Rough figures, taken from calculations and perturbed at random

When the La$_\text{Hf}$-Y$_\text{Hf}$ associate in HfO$_2$ (hafnium dioxide) in Pca2$_1$ is calculated with approximate HSE06 (remark: the host may rearrange around La_Hf–Y_Hf(+2); the host may rearrange around La_Hf–Y_Hf(+1)), the transition level above valence band (+2/+1) is 0.34 eV.